Task: estimate the ML-DFT (r2SCAN) result for La2Ir4SbAs3 (P-4m2).
Answer: plasma frequency ωp 3.26 eV

Q: What does ML-DFT (r2SCAN) give for Rh3 V2 Y1 (P4/mmm)?
A: The plasma frequency ωp is 3.06 eV.

Q: What does ML-DFT (r2SCAN) give for Ba1 Ge2 Sc5 (I4/mcm)?
A: The plasma frequency ωp is 1.64 eV.

Task: estimate the ML-DFT (r2SCAN) result for B1 Pb1 Sc3 (Pm-3m).
Answer: plasma frequency ωp 1.25 eV

Task: estimate the ML-DFT (r2SCAN) result for Fe2 Ga1 Sc8 (C2/m).
Answer: plasma frequency ωp 1.43 eV

Q: What does ML-DFT (r2SCAN) give for Ca3 Cu1 Mg3 Pt1 Zn1 (P-6)?
A: The plasma frequency ωp is 4.18 eV.

Task: estimate the ML-DFT (r2SCAN) result for Mg6Rh5Ir (Immm).
Answer: plasma frequency ωp 6.25 eV

Q: What does ML-DFT (r2SCAN) give for Co1 K1 Ni1 Se2 (C222)?
A: The plasma frequency ωp is 1.10 eV.

Task: estimate the ML-DFT (r2SCAN) result for Ge6 Ni4 V5 (Immm).
Answer: plasma frequency ωp 1.17 eV

Q: What does ML-DFT (r2SCAN) give for TiTa2Ir (Cmcm)?
A: The plasma frequency ωp is 4.09 eV.

Task: estimate the ML-DFT (r2SCAN) result for Zr2Ta2TiVC5 (I4/mmm).
Answer: plasma frequency ωp 4.07 eV

Q: What does ML-DFT (r2SCAN) give for Sm2Ga2Se (R-3m)?
A: The plasma frequency ωp is 3.00 eV.

Q: What does ML-DFT (r2SCAN) give for Ba1 P2 Pt6 (Pa-3)?
A: The plasma frequency ωp is 2.31 eV.

Q: What does ML-DFT (r2SCAN) give for Ag1 Cu3 Ti8 (P31m)?
A: The plasma energy ħω_p (r2SCAN) is 2.27 eV.

Task: estimate the ML-DFT (r2SCAN) result for Al1 In5 Pt6 (I41/a).
Answer: plasma frequency ωp 5.30 eV

Task: estimate the ML-DFT (r2SCAN) result for Ge1 Sn1 Zr1 (I41/amd).
Answer: plasma frequency ωp 4.53 eV

Task: estimate the ML-DFT (r2SCAN) result for Co12 Hf1 Ni2 Pt1 Rh3 (Cm).
Answer: plasma frequency ωp 3.84 eV

Task: estimate the ML-DFT (r2SCAN) result for Ge3 Si21 Sn8 Zr32 (P63/mmc).
Answer: plasma frequency ωp 2.15 eV

Q: What does ML-DFT (r2SCAN) give for Ba3Na10Sr9Ga2 (P-6)?
A: The plasma frequency ωp is 1.61 eV.

Task: estimate the ML-DFT (r2SCAN) result for Ag5 Au2 Ga2 Pd5 Sc2 (F-43m).
Answer: plasma frequency ωp 4.57 eV

Task: estimate the ML-DFT (r2SCAN) result for Al1 Au4 Mg1 Zn2 (R-3m).
Answer: plasma frequency ωp 8.36 eV

Q: What does ML-DFT (r2SCAN) give for Ga2 In1 Ru1 Zn1 (P4/mmm)?
A: The plasma frequency ωp is 4.04 eV.

Task: estimate the ML-DFT (r2SCAN) result for Co18 Mn3 Nb2 Ta1 (Pm).
Answer: plasma frequency ωp 2.53 eV

Task: estimate the ML-DFT (r2SCAN) result for Au3 Pt3 Ti2 (R32).
Answer: plasma frequency ωp 3.15 eV